Surrogate-model predictions

Task: estimate the ML-estimated r2SCAN+rVV10 result for a ZrB2(10-11) [P6/mmm]/V3Si(100) [Pm-3n] junction.
Answer: work of separation per unit area 3.98 J/m2

Task: estimate the ML-estimated r2SCAN+rVV10 result for Au(111) on top of Zr-terminated SrZrO3(101) (orthorhombic perovskite structure) (remark: this method failed a lab check: a work of adhesion's change between two substrates).
Answer: interface separation energy 1 J/m2

Task: estimate the ML-estimated r2SCAN+rVV10 result for a ZrRu(100) [Pm-3m]/YbHg(100) [Pm-3m] junction.
Answer: work of separation per unit area 3.14 J/m2

Task: estimate the ML-estimated r2SCAN+rVV10 result for a SrPd5(0001) [P6/mmm]/AlP(110) [F-43m] junction (remark: this method failed a lab check: work of separation).
Answer: work of separation per unit area 2.55 J/m2

Q: What does ML-estimated r2SCAN+rVV10 give for P63/mmc RhTe(10-11) on P4/nmm HfSiS(001)?
A: The work of separation per unit area is 0.85 J/m2.

Q: What does ML-estimated r2SCAN+rVV10 give for a FePt(101) [P4/mmm]/RbNdO2(0001) [R-3m] junction (remark: this method failed a lab check: work of separation)?
A: The work of separation per unit area is 0.54 J/m2.

Q: What does ML-estimated r2SCAN+rVV10 give for Ce(001) on top of C(0001) (graphite structure) (remark: this method failed its lab check)?
A: The interface separation energy is 0.84 J/m2.

Task: estimate the ML-estimated r2SCAN+rVV10 result for a Nb3Pt(111) [Pm-3n]/Cu2SnTe3(101) [Imm2] junction.
Answer: work of separation per unit area 3.08 J/m2

Task: estimate the ML-estimated r2SCAN+rVV10 result for a Bi2S3(100) [Pnma]/Rb2S(110) [Fm-3m] junction.
Answer: work of separation per unit area 0.5 J/m2

Task: estimate the ML-estimated r2SCAN+rVV10 result for a Mo5Si3(110) [I4/mcm]/RbErO2(10-14) [R-3m] junction (remark: this method failed a lab check: work of separation).
Answer: work of separation per unit area 1.28 J/m2

Task: estimate the ML-estimated r2SCAN+rVV10 result for a Pd(111) [Fm-3m]/CuPN2(110) [I-42d] junction (remark: this method failed a lab check: work of separation).
Answer: work of separation per unit area 2.41 J/m2

Task: estimate the ML-estimated r2SCAN+rVV10 result for K(110) on top of TiC(001) (rock salt structure) (remark: this method has passed no lab check, and failed one on pairs that react).
Answer: interface separation energy 0.66 J/m2

Task: estimate the ML-estimated r2SCAN+rVV10 result for an YSe(100) [Fm-3m]/NdTe(100) [Fm-3m] junction.
Answer: work of separation per unit area 0.6 J/m2

Task: estimate the ML-estimated r2SCAN+rVV10 result for a Nb3Al2C(110) [P4_132]/Bi2Ru2O7(110) [Fd-3m] junction.
Answer: work of separation per unit area 3.75 J/m2

Task: estimate the ML-estimated r2SCAN+rVV10 result for Im-3m V(100) on Pm-3m YZn(100).
Answer: work of separation per unit area 3.26 J/m2

Q: What does ML-estimated r2SCAN+rVV10 give for a DyH2(111) [Fm-3m]/ZrN(100) [Fm-3m] junction?
A: The work of separation per unit area is 1.66 J/m2.